ML-G0W0 with spin-orbit coupling predicts that K4NaNp3O12 (Im-3m) has a predicted electronic band gap of 2.86 eV.
an ML model of an optimally tuned hybrid with spin-orbit coupling gives Dy2In14Hg7Te28Se3 (I-4) (remark: 4f levels left out) a predicted electronic band gap of 1.29 eV.
ML-DFT-HSE06 gives Sr2BiCoO6 (C2/m) a predicted electronic band gap of 1.85 eV.
ML-GW (G0W0@r2SCAN) gives Zr3Si3HgP10 (Cmmm) a predicted electronic band gap of 0.43 eV.
ML-DFT-HSE06 gives PbBi4Ca2Ti3O15 (R3c) a predicted electronic band gap of 3.70 eV.
ML-DFT-HSE06 predicts that LaIn3Te6 (P4/ncc) has a predicted electronic band gap of 1.42 eV.
ML-DD-r2SCANH with spin-orbit coupling predicts that ordered In0.75Al0.25Se (P3m1) has a predicted electronic band gap of 1.59 eV.
ML-DFT-HSE06 predicts that Sr4Al6O13 (I-43m) has a predicted electronic band gap of 4.86 eV.
ML-DFT-HSE06 predicts that HgS3 (P2_1/m) has a predicted electronic band gap of 1.19 eV.
ML-DFT-HSE06 predicts that RbV2F12 (P-1) has a predicted electronic band gap of 2.66 eV.
ML-HSEsol gives AgIn27P27Cl (R3) a predicted electronic band gap of 1.06 eV.
ML-DFT-HSE06 gives SrCaAlTaO6 (F-43m) a predicted electronic band gap of 5.35 eV.
ML-HSEsol gives Ag4Zn7BeAl4Te16 (I-4) a predicted electronic band gap of 2.17 eV.
ML-DFT-HSE06 predicts that C12H12CuN2O6Te (C2/c) has a predicted electronic band gap of 3.59 eV.
ML-DFT-HSE06 predicts that scandium niobate (ScNbO4) (P1) has a predicted electronic band gap of 4.75 eV.
ML-DFT-HSE06 predicts that Zr24SnRu7N8 (Cmcm) has a predicted electronic band gap of 0.00 eV.
ML-DFT-HSE06 predicts that CaCoRhGe2 (I-4m2) has a predicted electronic band gap of 0.00 eV.
ML-G0W0 with spin-orbit coupling gives Al5CoTe3O18 (P2_12_12_1) a predicted electronic band gap of 3.53 eV.
ML-DFT-HSE06 predicts that LiMgAlP2 (Pna2_1) has a predicted electronic band gap of 2.50 eV.
ML-DFT-HSE06 gives Na4SrZn3F12 (Im-3m) a predicted electronic band gap of 6.19 eV.
ML-DFT-HSE06 gives Cs3NbS4 (Pnma) a predicted electronic band gap of 3.60 eV.
ML-DFT-HSE06 gives Tl8HgS4 (R-3m) a predicted electronic band gap of 0.18 eV.
ML-PBE0 predicts that RbAc2O2N (P-3m1) has a predicted electronic band gap of 2.76 eV.
ML-DFT-HSE06 predicts that TlNbSe3 (R3) has a predicted electronic band gap of 0.60 eV.